Machine-learning estimates for possibly hypothetical materials.

CdZnInSbTe2 in Cm, temperature: 300 / ML-r²SCAN+rVV10 / r2SCAN-BTE orientationally averaged lattice thermal conductivity at 300 K in the isotopically pure limit: 4.7 W/(m·K)
La2Rh3Si5 in C2/c / ML-r2SCAN / estimated energy gap: 0.00 eV
Ta5GeP(100) slab in P4/mmm, tetragonal / ML-r2SCAN / E_vac − EF: 4.02 eV
Ba2Hf2ZrC3O2 in I4/mmm, tetragonal / ML-r2SCAN / modulus of rigidity (G): 79 GPa